Compound, Space group, Method, Remark, Result
double perovskite Ca2GaTaO6, -, ML-hybrid DFT (HSE06), -, predicted band-gap energy 5.98 eV
NiGe on Ga2AsSb(001), -, ML-DFT (r2SCAN), -, interfacial energy γ 0.94 J m-2
ML arsenene contacted by Re(0001), -, ML-r2SCAN+rVV10, -, unrelaxed interfacial cleavage energy 1.74 J m-2
Sr5Sn3H, I4/mcm, ML-DFT (r2SCAN), -, shear elastic modulus 20.8 GPa
tetragonal Ag1 Pd3 Ti2(1 1 1) surface, "P4mm, tetragonal", ML-DFT (r2SCAN), -, surface energy 1.80 J m-2
orthorhombic Al1 C1 N1 Si1, "Pmc21, orthorhombic", ML-DFT (r2SCAN), -, formation enthalpy -0.84 eV/atom
SrCO3(001) (Pnma)/GdVO4(110) (I41/amd), -, ML-r2SCAN+rVV10 with HSE06 band edges, 4f levels left out, VBO (film relative to the substrate) 0.90 eV
film of TiN(100) (Fm-3m) on SmRh(100) (Pm-3m), -, ML-r2SCAN+rVV10, this method failed a lab check, separation work 2.77 J m-2